A fitted model's guesses for materials that may not exist (not calculations).

1. AuCu3 on diamond(111): ML-DFT (r2SCAN) interface energy per unit area 3.90 J/m2
2. Cd2SeTe(110)–ZrW2 interface: ML-DFT (r2SCAN) interface energy per unit area 0.69 J/m2
3. H-terminated diamond(111)–PdIn interface: ML-DFT (r2SCAN) interface energy per unit area -0.20 J/m2
4. BAs(110)–NbPtSi interface: ML-DFT (r2SCAN) interface energy per unit area 1.63 J/m2